compound & symmetry & functional & result \\
\hline
LiAl$_3$P$_2$Se$_2$ & P$\bar{4}$m2 & ML-HSE06 hybrid DFT & ε$_{inf}$ 5.74 \\
Be3SrNiO5 & P4/nmm & ML-HSE06, on the structure from r2SCAN+U & ε$_{inf}$ 3.47 \\
LiMg$_4$C$_2$H$_{13}$ & Pnma & ML-r2SCAN meta-GGA & ε$_{inf}$ 3.18 \\
C3H7ClN8 & P-1 & ML-HSE06 hybrid DFT & ε$_{inf}$ 2.74 \\
Cs$_4$CdGd$_2$Cl$_{12}$ & R$\bar{3}$m & ML-HSE06 hybrid DFT & ε$_{inf}$ 2.76 \\
LiFe(PO4)(OH) & P-1 & ML-HSE06 hybrid DFT & ε$_{inf}$ 3.28 \\
Rb2GdP2S7 & P1 & ML-r2SCAN meta-GGA & ε$_{elec}$ from r2SCAN 4.10 \\
NaH$_2$AsO$_4$ & Pna2$_1$ & ML-HSE06 hybrid DFT & ε$_{inf}$ 2.36 \\
KTaP$_2$S$_7$ & C2 & ML-r2SCAN and HSE06 & ε$_{inf}$ 4.84 \\
Ca$_2$ScAsO$_6$ & P2$_1$/c & ML-r2SCAN meta-GGA & ε$_{inf}$ 4.00 \\
PdSiTe$_3$ & C2/m & ML-r2SCAN meta-GGA & ε$_{inf}$ 11.0 \\
KNa$_3$Zr$_6$Si$_2$N$_{12}$ & P6$_3$/mmc & ML-HSE06 hybrid DFT & ε$_{inf}$ 5.82 \\